Approximate values: calculated results with some random noise added.

Note on the vacancy-H pair (Va_O–H_i) in theta-Al2O3 (C2/m, No. 12): binding energy (neutral pair from neutral constituents, isolated defects minus complex) with approximate HSE is about 1.88 eV.
Going by approximate r²SCAN, the Em (3D) for migration of the Ge interstitial in Sc2O3 (Ia-3, No. 206, bixbyite, q = 0) should be about 0.92 eV.
For the Zn-C pair (Zn_Si–C_i) in diamond cubic Si (Fd-3m, No. 227) (remark: Zn_Si–C_i(0) can rearrange into a lower defect; Zn_Si–C_i(0) has rearranged away from the named sites; the host may rearrange around Zn_Si–C_i(0); Zn_Si–C_i can rearrange into a lower defect), approximate HSE gives the ε(1-/0) − Ev as 0.64 eV.
Using approximate HSE06 + spin-orbit coupling, we find that the valence band offset Ev(first layer) − Ev(second layer) for In0.125Ga0.875As0.9375Sb0.0625/GaAs on GaAs(110) is 0.27 eV.
Note on monolayer BiOBr on ZrN(100): ideal work of separation (unrelaxed) with approximate r2SCAN+rVV10 is 0.29 J m⁻².
Within the approximate r²SCAN approximation, the binding energy (Ti_Hf¹⁻ + O_i²⁻ → (Ti_Hf-O_i)³⁻, isolated defects minus complex) for the Ti-O pair (Ti_Hf–O_i) in m-HfO2 takes the value -0.10 eV.
In the case of As2Te3(100) grown on hexagonal GaN(10-10), the conduction band offset Ec(film) − Ec(substrate) from approximate r2SCAN+rVV10 with HSE06 band edges is -1.68 eV.
Question: For the C-Na pair (C_O–Na_i) in quartz (SiO2) (P3221, No. 154) (remark: C_O–Na_i(+3) may not be converged; C_O–Na_i(+2) may not be converged; the host may rearrange around C_O–Na_i(+3)), what is the ε(2+/3+) − Ev in approximate r²SCAN? Answer: about -0.4 eV.
The approximate HSE number for the binding energy (neutral pair from neutral constituents, isolated defects minus complex) of the S-Sr pair (SO–SrHf) in m-HfO2 (remark: the host may rearrange around Sr_Hf(0)) is 3.5 eV.
If you need the minimum energy found with respect to the nearest pair for charge -2 and defect–defect distance 4.45 Å for the C-Sn pair (CO–SnHf) in baddeleyite-type HfO2, approximate r²SCAN gives 0.8 eV.
The segregation energy per defect for a Σ19(331) grain boundary in Cu with S in hole 1 and S in hole 2, in a 2-fold cell, according to approximate r²SCAN, is -1.08 eV.
Entry for S in a void on the film side of the a-Hf0.50Si0.50/Si interface (sample 4, site 3, coordinated by 1 Hf and 5 Si): approximate r2SCAN (VASP, relaxed, k points: 4, spin orbit: False) electron SBH shift = about 0.02 eV.
